Machine-learning estimates, not calculations

| formula | functional | remark | work of separation [J/m²] |
|---|---|---|---|
| cubic LuPd(110)/tetragonal TaTe₄(100) | ML-predicted r2SCAN+rVV10 | - | 1.5 |
| Fm-3m ThN(100) on Fd-3m Ca2Ta2O7(100) | ML-predicted r2SCAN+rVV10 | this method failed a lab check: work of separation | 1.7 |
| orthorhombic TiGe₂(001)/rhombohedral Al₄C₃(0001) | ML-predicted r2SCAN+rVV10 | this method failed a lab check: work of separation | 1.1 |
| V(110)–HfSi(210) interface | ML-predicted r2SCAN+rVV10 | this method has passed no lab check, and failed one on pairs that react | 4.3 |
| Sr(001)–ZnGa₂O₄(001) interface | ML-predicted r2SCAN+rVV10 | this method failed a lab check: a work of adhesion's change between two substrates | 1.7 |
| Pm-3m Sc3InN(111) on Pm-3n Nb3Ge(111) | ML-predicted r2SCAN+rVV10 | - | 2.9 |
| cubic CoSi(110)/cubic RbBr(110) | ML-predicted r2SCAN+rVV10 | this method failed a lab check: work of separation | 0.4 |
| orthorhombic W₂C(101)/cubic ThN(111) | ML-predicted r2SCAN+rVV10 | - | 3.9 |
| hcp Tl(0001)/rocksaline MgMoN₂(0001) | ML-predicted r2SCAN+rVV10 | this method failed a lab check: work of separation | 1.5 |
| hexagonal MoS₂(0001)/orthorhombic AlInN₂(010) [wurtzite (10-10)] | ML-predicted r2SCAN+rVV10 | - | 0.6 |
| Cmcm TlI(010) on Pnma BaH2(011) | ML-predicted r2SCAN+rVV10 | - | 0.6 |
| orthorhombic IrSi(101)/tetragonal Ta₃B₂(110) | ML-predicted r2SCAN+rVV10 | - | 5.4 |